{"formula": "In0.875Ga0.125As0.1875P0.8125/In0.8125Ga0.1875As0.6875P0.3125 heterostructure grown on In0.0625Al0.9375P(001)", "xc": "ML-HSE06+SOC", "remark": "this method failed a lab check", "CBO (In0.8125Ga0.1875As0.6875P0.3125 − In0.875Ga0.125As0.1875P0.8125) [eV]": -0.20}
{"formula": "RhAu2Pt2", "sg": "I4/mmm", "case": "(001) surface", "xc": "ML-r2SCAN meta-GGA", "electron work function [eV]": 5.21}
{"formula": "glassy Si–Al–Sr–O–N (17.9 at.% Si, 17.2 at.% Al, 3.1 at.% Sr, 56.3 at.% O and 5.6 at.% N)", "xc": "ML-r2SCAN meta-GGA", "remark": "a learned potential made the glass", "estimated E_g including tail states [eV]": 3.81}
{"formula": "Be2Al4Cd2CuAg3Te12", "sg": "P-1", "xc": "an ML model of an optimally tuned hybrid with spin-orbit coupling", "estimated band gap [eV]": 2.28}
{"formula": "MgMn4O5", "sg": "I-4", "xc": "ML-HSE06 hybrid DFT", "estimated band gap [eV]": 2.22}
{"formula": "SrMgGe", "sg": "Pnma", "case": "Vac_Ge[0] center, in the germanium-rich limit", "xc": "ML-r2SCAN meta-GGA", "formation energy E_f [eV]": 3.01}
{"formula": "ML GaSe supported on TiN(110)", "xc": "ML-r2SCAN+rVV10 with HSE06 band edges", "remark": "this method failed a lab check", "Schottky barrier to the conduction band [eV]": 0.90}
{"formula": "Cu5Co2Al7", "sg": "C2/m", "xc": "ML-r2SCAN meta-GGA", "elastic shear modulus [GPa]": 80}
{"formula": "glassy Nb–Ge–O (16.8 at.% Nb, 13.7 at.% Ge and 69.5 at.% O)", "xc": "ML-r2SCAN+rVV10", "remark": "a learned potential made the glass", "dens. [g/cm^3]": 3.91}
{"formula": "SiS2", "sg": "P63/mmc", "case": "P_Si center", "xc": "ML-r2SCAN+rVV10 with HSE06 band edges", "remark": "further charges may be stable", "(0/-) acceptor level above the valence band [eV]": 1.67}
{"formula": "KMnHf2O8", "sg": "P-1", "xc": "ML-r2SCAN+U", "hole effective mass [mₑ]": 4.1}
{"formula": "CdSSe (Se content 31.25%)/Ge heterostructure grown on GaAs(001)", "xc": "ML-HSE06+SOC", "remark": "this method failed a lab check", "CBO (Ge − CdS0.6875Se0.3125) [eV]": 0.50}